Machine-learning estimates, not calculations

Calculations on RuO2(100) grown on NbRu(101) with estimated r2SCAN+rVV10 yield a work of separation of 4.7 J m⁻².
With estimated r2SCAN+rVV10, we obtain for Pt2B(0001) grown on V3Sb(110) a work of separation of 5.1 J m⁻².
Calculations on NbC(100) grown on Na(100) with estimated r2SCAN+rVV10 yield a work of separation of 0.8 J m⁻².
Calculations on Ac(100) grown on Ir4Si5(001) with estimated r2SCAN+rVV10 yield a work of separation of 2.6 J m⁻².
With estimated r2SCAN+rVV10, we obtain for PdCoO2(01-15) grown on TaB(111) a work of separation of 4.1 J m⁻².
With estimated r2SCAN+rVV10, we obtain for Fm-3m NdSb(100) on P-3m1 Tm2O2S(0001) (remark: this method failed a lab check: work of separation) a work of separation of 1.1 J m⁻².
Calculations on Zr5Si3(10-10) grown on ScGe(111) with estimated r2SCAN+rVV10 yield a work of separation of 3 J m⁻².
Calculations on CsPbF3(110) grown on SiC2N4(110) with estimated r2SCAN+rVV10 yield a work of separation of 0.4 J m⁻².
Calculations on fcc Co(110) grown on Y2BiO2(101) with estimated r2SCAN+rVV10 yield a work of separation of 1.6 J m⁻².
Calculations on Au(001)/V2C(111) (ζ-Fe2N structure) with estimated r2SCAN+rVV10 (remark: this method has passed no lab check, and failed one on pairs that react) yield a work of separation of 3.2 J m⁻².
Calculations on I4/mcm Nb5Ge3(110) on C2/c Ta6S(001) with estimated r2SCAN+rVV10 yield a work of separation of 4.9 J m⁻².
Calculations on Si(111) grown on Na2S(111) with estimated r2SCAN+rVV10 yield a work of separation of 0.6 J m⁻².
Calculations on Co2MnSi(211) grown on ScPd3(100) with estimated r2SCAN+rVV10 yield a work of separation of 3.8 J m⁻².
Calculations on Os(0001)/AlF3(11−20) (rhombohedral trifluoride structure) with estimated r2SCAN+rVV10 (remark: this method failed a lab check: a work of adhesion's change between two substrates) yield a work of separation of 0.4 J m⁻².
With estimated r2SCAN+rVV10, we obtain for MgAu(110) grown on BaMg2Sb2(0001) (remark: this method failed a lab check: work of separation) a work of separation of 1 J m⁻².
With estimated r2SCAN+rVV10, we obtain for C2/m TiO(20-1) on C2/m BiSe2(100) (remark: this method failed a lab check: work of separation) a work of separation of 2.6 J m⁻².
Calculations on VTc(111) grown on β-W(111) with estimated r2SCAN+rVV10 yield a work of separation of 7 J m⁻².
With estimated r2SCAN+rVV10, we obtain for SrSn(010) grown on MgMoN2(0001) (remark: this method failed a lab check: work of separation) a work of separation of 1.7 J m⁻².
With estimated r2SCAN+rVV10, we obtain for Pm-3m NiAl(110) on R-3c Zr3O(0001) a work of separation of 3.8 J m⁻².
Calculations on Co2MnGe(110) grown on Pt(110) with estimated r2SCAN+rVV10 yield a work of separation of 4.6 J m⁻².
With estimated r2SCAN+rVV10, we obtain for Pt3Te4(0001) grown on NdMg2(111) a work of separation of 1.9 J m⁻².
With estimated r2SCAN+rVV10, we obtain for Pd16S7(110) grown on RbLaS2(10-14) (remark: this method failed a lab check: work of separation) a work of separation of 1.3 J m⁻².
Calculations on ErSb(100) grown on AuSn(0001) with estimated r2SCAN+rVV10 yield a work of separation of 1.5 J m⁻².
With estimated r2SCAN+rVV10, we obtain for BaSiO3(001) grown on SnS2(0001) a work of separation of 0.3 J m⁻².